Surrogate-model predictions for known or invented materials:

## trigonal barium indium iodide (BaIn₂I₆) in P3̄1m, #162
ML-r²SCAN+rVV10 results
estimated band gap with spin-orbit coupling: 1.51 eV

## monoclinic CaCuBSe₃ in P2₁, #4
ML-HSE06 results
estimated band gap with spin-orbit coupling: 2.21 eV

## orthorhombic Ba₃₂PdRh₂₄Au₇ intermetallic in Pmmn, #59
ML-r2SCAN results
estimated band gap with spin-orbit coupling: 0.00 eV

## monoclinic Ge₂AsPd₃Rh₆ in Pc, #7
ML-r2SCAN results
estimated band gap with spin-orbit coupling: 0.00 eV

## Ba6Pt2O in P21/c
ML-r2SCAN results
estimated band gap with spin-orbit coupling: 0.00 eV

## orthorhombic Ca₅SiSb₂ in Pnma, #62
ML-r²SCAN+rVV10 results
estimated band gap with spin-orbit coupling: 0.60 eV

## trigonal Hf₂CI₂ in P3̄c1, #165
ML-HSE06 results
estimated band gap with spin-orbit coupling: 0.01 eV

## rhombohedral palladium thorium sulfide (PdTh₃S₈) in R3̄m, #166
ML-r²SCAN+rVV10 results
estimated band gap with spin-orbit coupling: 0.50 eV

## tetragonal LaRhMgGaSn in P4/nmm, #129
ML-r2SCAN results
estimated band gap with spin-orbit coupling: 0.00 eV

## tetragonal MgIn₂SiP₄ in I4̄2m, #121
ML-HSE06 results
estimated band gap with spin-orbit coupling: 2.23 eV

## orthorhombic calcium gold silicide (Ca₂Au₂Si) in Immm, #71
ML-r²SCAN+rVV10 results
estimated band gap with spin-orbit coupling: 0.00 eV

## monoclinic palladium copper telluride (Pd₃CuTe₈) in C2/m, #12
ML-r²SCAN+rVV10 results
estimated band gap with spin-orbit coupling: 0.00 eV

## tetragonal Ta₂Ir₂InMg intermetallic in I4̄2d, #122
ML-HSE06 results
estimated band gap with spin-orbit coupling: 0.24 eV

## VNi7 in I4/mmm
ML-r2SCAN results
estimated band gap with spin-orbit coupling: 0.00 eV

## LaNbAl3Au9 in Fmmm
ML-r2SCAN results
estimated band gap with spin-orbit coupling: 0.00 eV

## CsLuS2 in R-3m
ML-r²SCAN+rVV10 results
estimated band gap with spin-orbit coupling: 2.23 eV

## BaYAgTe3 in Cmcm
ML-r²SCAN+rVV10 results
estimated band gap with spin-orbit coupling: 0.83 eV

## orthorhombic cadmium niobium sulfide (CdNb₂S₄) in Pnnm, #58
ML-HSE06 results
estimated band gap with spin-orbit coupling: 0.79 eV

## BaCaY2S4 in P2/m
ML-r²SCAN+rVV10 results
estimated band gap with spin-orbit coupling: 0.00 eV

## hexagonal Y₄Mn₆Ir₅Au₅ intermetallic in P6₃mc, #186
ML-r2SCAN results
estimated band gap with spin-orbit coupling: 0.00 eV

## monoclinic palladium zinc antimonide (Pd₈Zn₂Sb) in C2/m, #12
ML-r2SCAN results
estimated band gap with spin-orbit coupling: 0.00 eV

## monoclinic sodium cadmium neptunium oxide (Na₂CdNp₃O₁₂) in C2/m, #12
ML-r2SCAN results
estimated band gap with spin-orbit coupling: 0.40 eV

## monoclinic strontium silver scandium telluride (SrAgScTe₃) in C2/m, #12
ML-HSE06 results
estimated band gap with spin-orbit coupling: 0.67 eV

## hexagonal tantalum iron silicide (Ta₂FeSi₃) in P6₃/mmc, #194
ML-r2SCAN results
estimated band gap with spin-orbit coupling: 0.00 eV

## Ti4VPd in C2/m
ML-r2SCAN results
estimated band gap with spin-orbit coupling: 0.00 eV

## SiSbAsSe7 in P21
ML-HSE06 results
estimated band gap with spin-orbit coupling: 1.71 eV

## monoclinic Rh₄Ge₃Bi in Pm, #6
ML-r2SCAN results
estimated band gap with spin-orbit coupling: 0.00 eV

## BaSrLa2Re2N8 in Cmmm
ML-r2SCAN results
estimated band gap with spin-orbit coupling: 1.78 eV

## monoclinic K₂CdSnTeOS₂ in Cc, #9
ML-r²SCANh results
estimated band gap with spin-orbit coupling: 2.69 eV

## triclinic CuC₄NH₃Au in P1̄, #2
ML-HSE06 results
estimated band gap with spin-orbit coupling: 2.23 eV

## triclinic KVO₂(IO₃)₂ in P1̄, #2
ML-HSE06 results
estimated band gap with spin-orbit coupling: 4.07 eV

## Rb5AgPoO2 in P4/mmm
ML-r²SCAN+rVV10 results
estimated band gap with spin-orbit coupling: 1.15 eV